Machine-learning estimates for possibly hypothetical materials (not calculations).

Scandium vacancy migration in monoclinic RbS8Sc5 (space group C2/m, #12) (ion charge: 2, path: the easiest) was studied in ML-r2SCAN+rVV10 on a learned potential's paths, where its barrier height for migration equals 1.26 eV.

rhombohedral F12K2OZr3 (space group R-3m, #166) was studied in ML-r2SCAN meta-GGA, where its ε_∞ equals 2.49.

Within ML-r2SCAN+rVV10, non-crystalline Si16.5Ge13Ca5.6O64.8 (remark: a learned potential made the glass) is found to have a material density of 3.07 g/cm^3.

non-crystalline Sc27.7Si6.7Ta3O62.5 was studied in an ML model of a learned potential, where its mass density ρ_m equals 4.04 g/cm^3.

Within ML-r2SCAN meta-GGA, non-crystalline nickel-phosphorus-nitrogen (78 at.% Ni, 8 at.% P and 14 at.% N) (remark: a learned potential made the glass) is found to have a formation energy per atom of 0.00 eV per atom.

Within ML-r2SCAN+rVV10, the (310) surface of BaC2 (space group I4/mcm) is found to have a specific surface energy of 0.51 J/m^2.

Within ML-r2SCAN meta-GGA, the (110) surface of VMnRuSi (space group F-43m) is found to have a specific surface energy of 2.89 J/m^2.

Within ML-r2SCAN with HSE06 band edges, the β-Ga2O3(100)/LaRu2 interface (remark: this method failed a lab check) is found to have an electron barrier height of 0.10 eV.

Within ML-r2SCAN meta-GGA, monoclinic Ag6As6Ba3Ca2Mg (space group Pc, #7) is found to have a total (electronic + ionic) dielectric constant of 24.4.

orthorhombic Sb3Sn5 (space group Pnma, #62) was studied in ML-r2SCAN+rVV10, where its predicted E_gap equals 0.00 eV.

Within ML-r2SCAN meta-GGA, tetragonal CuMg4Rh3 (space group I4/mmm, #139) is found to have a bulk modulus B_0 of 115 GPa.

non-crystalline arsenic-antimony-tellurium (11 at.% As, 21 at.% Sb and 68 at.% Te) was studied in ML-HSE06 hybrid DFT (remark: a learned potential made the glass), where its predicted electronic band gap ignoring tail states equals 1.14 eV.

Within ML-r2SCAN meta-GGA, a (012)-oriented surface of orthorhombic Ge4Pd4SrY (space group Pmma, #51) is found to have a workfunction of 3.84 eV.

GaS(0001) (P6_3/mmc) on an AgAlTe2(101) (I-42d) substrate was studied in ML-r2SCAN+rVV10 with HSE06 band edges, where its hole barrier from the film into the substrate equals -0.79 eV.

Within ML-r2SCAN+rVV10, PtSi(100) (Pnma) on GdTaO4(11-1) (P2/c) (remark: this method failed a lab check) is found to have a work of separation W_sep of 1.25 J/m^2.

Within ML-r2SCAN+rVV10, non-crystalline Al39.6Mg4.4O40.3N15.7 (remark: a learned potential made the glass) is found to have an E of 176 GPa.

Within ML-r2SCAN meta-GGA, K2Th2Se5 (space group Cmc21) is found to have an effective mass of holes of 1.59 m_0.

Within ML-r2SCAN+rVV10 with HSE06 band edges, Ta(110) in contact with ZnO(10−10) is found to have an electron barrier height of -0.27 eV.

HfH2 on 3C-SiC(001) was studied in ML-r2SCAN with HSE06 band edges (remark: this method failed a lab check), where its electron barrier height equals 0.42 eV.

Within ML-r2SCAN with HSE06 band edges, the F_O defect in rhombohedral AgGaO2 (space group R-3m, #166) (remark: further charges may be stable) is found to have a charge-state transition level (0/+) referenced to the VBM of 1.98 eV.

Within ML-r2SCAN meta-GGA, monoclinic B2GaNa (space group P2_1/c, #14) is found to have a shear elastic modulus of 35.5 GPa.

Within ML-r2SCAN+rVV10, monolayer GeSe on Ir(110) is found to have an energy per unit area to separate the interface into unrelaxed slabs of 4.31 J/m^2.

Within ML-HSE06 + spin-orbit coupling, the junction between Al0.625Ga0.375As0.5Sb0.5 and GaAs1−xSbx (x = 0.375), coherently strained to (001)-oriented GaAs0.25Sb0.75 (remark: this method failed a lab check) is found to have a hole barrier from the first layer into the second layer of -0.30 eV.

monoclinic IrPtS4 (space group C2/m, #12) was studied in ML-HSE06 hybrid DFT, where its predicted E_gap equals 0.00 eV.